Rough figures, taken from calculations and perturbed at random.

The upper bound on the migration barrier (within the (0 1 0) plane) that approximate r2SCAN meta-GGA assigns to diffusion of interstitial In in ordered ferroelectric HZO (q = +3) (remark: r2SCAN's barrier changed by +0.40 eV from the smaller supercell to the larger, so it may not be converged in the cell's size) is 2.14 eV.
Result for the SiGe (Ge fraction 0.65625)/SiSn (Sn fraction 0.125) heterojunction, strained to Si0.25Ge0.75 (001), approximate HSE06+SOC level, hole barrier from the first layer into the second: 0.12 eV.
Approximate r2SCAN meta-GGA puts the migration barrier (in all three dimensions) for Mg migration by the vacancy mechanism in Rh (Fm-3m, fcc, on Rh's site, paired with a vacancy of Rh) at about 2.28 eV.
What does approximate r2SCAN meta-GGA give for the lowest energy found relative to the nearest pair (charge +1, 3.3 Å apart) of a S–Ge defect pair (SO–GeGa) in monoclinic gallium oxide? -0.1 eV.
In this work, the conduction offset (film less substrate) for an orthorhombic BiF3(101)/hexagonal MnTe(0001) stack at the approximate r²SCAN+rVV10 with HSE06 band edges level is 0.1 eV.
Note that the approximate HSE06 hybrid DFT binding energy (positive if they attract) (between neutral defects) for an In–In defect pair (InGe–InGe) in diamond-cubic germanium is about 0.0 eV.
The approximate HSE06 hybrid DFT data give the metastable transition level below conduction band (+2/+1) for a H–P defect pair (H_i–P_Si) in sinoite (disilicon dinitride oxide) (remark: P_Si–H_i(+2) is lower with its parts further apart) as 3.6 eV.
System: the In–vacancy pair moving on the Mo sublattice in bcc molybdenum; functional: approximate r2SCAN meta-GGA; vacancy formation energy: 3.42 eV.
The approximate HSE06 hybrid DFT number for the binding energy (positive if they attract) (Fermi level at the valence band's top) of Sb on Ge's site next to interstitial H in rutile GeO2 (P42/mnm) is -0.45 eV.
With approximate r²SCAN (VASP, relaxed), the shift of the electron barrier for substitutional B on Si site 2 of plane 4, with 4 Si nearest neighbors, in sample 1 of an amorphous Hf0.50Si0.50 contact to Si is 0.86 eV.
Approximate PBE0 | a N–C defect pair (NO–CO) in HZO (HfZrO4) (Pc, ordered alloy structure) (remark: C_O–N_O(+5) may not be converged; a level of C_O–N_O may be missing) | transition level above valence band (+5/+3) | about 3.12 eV
Approximate HSE06 hybrid DFT metastable transition level below conduction band (+6/+5) for C on O's site next to Zr on Hf's site in HfO2 (Pca21) (remark: C_O–Zr_Hf(+6) has rearranged away from the named sites; the host may rearrange around C_O–Zr_Hf(+6); C_O–Zr_Hf(+6) may not be converged): 3.01 eV.
For a Te–N defect pair (TeAs–NAs) in zinc-blende gallium arsenide, the approximate HSE06 hybrid DFT binding energy (positive if they attract) (N_As(0) + Te_As(+1) → N_As–Te_As(+1)) is about 0.0 eV.
Modelling a Te–Se defect pair (TeSi–SeSi) in diamond cubic silicon (Fd-3m) with approximate r2SCAN meta-GGA, one finds that the transition level above valence band (+2/+1) is about 0.9 eV.
Q: What is the approximate r2SCAN meta-GGA shift of the band offsets (Si0.75Ge0.25 less Si) for the Si0.75Ge0.25/Si(001) heterojunction with O incorporated interstitially at the interface (2D concentration of 1.69×10¹⁴ atoms per cm²) (remark: the alloy is an ordered stand-in; a nearly equal site gives another shift)? A: about 0.1 eV.
The electron barrier from the lower sheet into the upper obtained with approximate r²SCAN+rVV10 with HSE06 band edges for MoTe2/ZrSe3 bilayer is about 0.39 eV.
